Machine-learning estimates, not calculations

Within ML-estimated r2SCAN+rVV10, Fdd2 Y3Ge5(011) on P-4m2 Si3Ge(110) [diamond structure (100)] (remark: this method failed a lab check: work of separation) is found to have a work of interfacial separation of 2.1 J m⁻².
Within ML-estimated r2SCAN+rVV10, face-centered cubic Au(100)/trirutile-type Bi2MgO6(101) (remark: this method failed a lab check: work of separation) is found to have a work of interfacial separation of 1.5 J m⁻².
orthorhombic BaAg2(011)/orthorhombic Pt2Ge3(100) was studied in ML-estimated r2SCAN+rVV10, where its work of interfacial separation equals 1.7 J m⁻².
Within ML-estimated r2SCAN+rVV10, β-TeO3(01-12)/tetragonal Ba2HfS4(001) is found to have a work of interfacial separation of 1.9 J m⁻².
Within ML-estimated r2SCAN+rVV10, orthorhombic PtGe(001)/orthorhombic Hf3AlN(001) is found to have a work of interfacial separation of 3.2 J m⁻².
Within ML-estimated r2SCAN+rVV10, rhombohedral Ni3Se2(01-12)/half-Heusler TmNiSb(100) (remark: this method failed a lab check: work of separation) is found to have a work of interfacial separation of 1.7 J m⁻².
Pd(001) on Si-terminated RuSi(111) was studied in ML-estimated r2SCAN+rVV10 (remark: this method has passed no lab check, and failed one on pairs that react), where its work of separation (WoS) equals 4.3 J m⁻².
Within ML-estimated r2SCAN+rVV10, CrB-type TaB(001)/trigonal AgScSe2(10-12) (remark: this method failed a lab check: work of separation) is found to have a work of interfacial separation of 2.1 J m⁻².
Within ML-estimated r2SCAN+rVV10, Fm-3m Co2MnSi(110) on F-43m ZnSe(100) (remark: this method failed a lab check: work of separation) is found to have a work of interfacial separation of 1.5 J m⁻².
P-62m TaN(10-11) on P4/mbm Nb3B2(110) was studied in ML-estimated r2SCAN+rVV10, where its work of interfacial separation equals 4.2 J m⁻².
Within ML-estimated r2SCAN+rVV10, rhombohedral RbTbSe2(0001)/InSe(0001) (P63/mmc) is found to have a work of interfacial separation of 0.2 J m⁻².
Within ML-estimated r2SCAN+rVV10, face-centered cubic Pb(100)/tetragonal Bi2O2Se(112) (remark: this method failed a lab check: work of separation) is found to have a work of interfacial separation of 0.6 J m⁻².
tetragonal Mo5Si3(110)/cubic YPt3(110) was studied in ML-estimated r2SCAN+rVV10, where its work of interfacial separation equals 4.5 J m⁻².
Within ML-estimated r2SCAN+rVV10, hexagonal TaB2(10-11)/C11b TaNi2(112) is found to have a work of interfacial separation of 4.4 J m⁻².
Within ML-estimated r2SCAN+rVV10, Sr(111) on Mo-terminated Mo3Si(110) (remark: this method has passed no lab check, and failed one on pairs that react) is found to have a work of separation (WoS) of 2.3 J m⁻².
Fm-3m CaSe(100) on P4/nmm Ba2OTe(001) was studied in ML-estimated r2SCAN+rVV10, where its work of interfacial separation equals 0.3 J m⁻².
skutterudite CoSb3(110)/rhombohedral RbSmS2(10-14) was studied in ML-estimated r2SCAN+rVV10, where its work of interfacial separation equals 0.8 J m⁻².
hexagonal MoP(0001)/tetragonal CdGeAs2(110) was studied in ML-estimated r2SCAN+rVV10 (remark: this method failed a lab check: work of separation), where its work of interfacial separation equals 3.3 J m⁻².
tetragonal Dy2O2Te(103)/trigonal CaMg2As2(0001) was studied in ML-estimated r2SCAN+rVV10, where its work of interfacial separation equals 0.9 J m⁻².
cubic HfC(100)/cubic MgPd(110) was studied in ML-estimated r2SCAN+rVV10, where its work of interfacial separation equals 1.8 J m⁻².
Within ML-estimated r2SCAN+rVV10, Fm-3m SrCl2(110) on Ia-3 Sc2O3(110) is found to have a work of interfacial separation of 1.2 J m⁻².
hexagonal Ru(0001)/trigonal Ge2Sb2Te5(0001) was studied in ML-estimated r2SCAN+rVV10 (remark: this method failed a lab check: work of separation), where its work of interfacial separation equals 2 J m⁻².
Within ML-estimated r2SCAN+rVV10, orthorhombic BaBr2(101)/orthorhombic ScAlN2(010) [wurtzite (10-10)] is found to have a work of interfacial separation of 1 J m⁻².
rhombohedral RbTmS2(10-11)/cubic KMgF3(100) was studied in ML-estimated r2SCAN+rVV10, where its work of interfacial separation equals 0.4 J m⁻².